Machine-learning estimates, not calculations

Compound	Space group	System	Functional	Remark	Result
bixbyite Sc2O3	-	substitutional germanium on the scandium sublattice beside a Cd_Sc substitution	ML-HSE06	shallow levels aren't counted	thermodynamic 0/-2 level above the valence band 4.21 eV
rhombohedral LaAlO3	R-3c	Al_O-Cl_O pair	ML-predicted HSE06	shallow levels aren't counted	+4/+2 ionization level above the VBM 2.98 eV
monoclinic HfO2	P21/c	nearest-neighbor pair of Si replacing an O atom and a Lu atom occupying a Hf site	ML-HSE06	shallow levels aren't counted	-2/-3 level relative to the VBM 3.84 eV
α-quartz SiO2	-	As_O substitution next to interstitial potassium	surrogate HSE06	shallow levels aren't counted	transition level above valence band (+1/0) 2.85 eV
diamond	-	extra H atom between lattice sites in the first coordination shell of a single Ni interstitial	ML-predicted HSE06	shallow levels aren't counted	transition level above valence band (0/-1) 4.03 eV
α-Al2O3	R-3c	single Sr atom replacing Al and an empty O lattice site side by side	surrogate HSE06	shallow levels aren't counted	+1/0 thermodynamic level (from VBM) 4.29 eV
wurtzite AlN	P63mc	Fe on Al's site next to interstitial N	ML-HSE06	shallow levels aren't counted	transition level for +1/0 relative to the VBM 1.72 eV
monoclinic ZrO2	P21/c	Be_Zr-F_O complex	ML-HSE06	shallow levels aren't counted	transition level above valence band (+1/-1) 1.18 eV
diamond cubic Si	Fd-3m	Ag on Si's site next to B on Si's site	ML-predicted HSE06	shallow levels aren't counted	0/-1 ionization level above the VBM 0.54 eV
ZB GaAs	-	sulfur on the arsenic site paired with tantalum on the gallium site	ML-predicted HSE06	shallow levels aren't counted	energy of the +1/0 transition above the valence band top 1.35 eV
monoclinic Ga2O3	-	single Nb atom replacing Ga and the Mg_Ga substitutional defect on neighbouring sites	estimated HSE06	shallow levels aren't counted	ε(0/-1) referenced to the valence band edge 4.05 eV
bulk hexagonal BN	-	As_B-Si_B pair	ML-estimated HSE06	shallow levels aren't counted	transition level above valence band (+2/+1) 1.47 eV
HfSiO4	I41/amd	P occupying one O site directly beside the Ta-on-Hf substitution	ML-HSE06	shallow levels aren't counted	transition level above valence band (-3/-4) 6.95 eV
wurtzite GaN	P63mc	Y on Ga's site next to interstitial N	ML-HSE06	shallow levels aren't counted	E(0/-1) − E_VBM 2.41 eV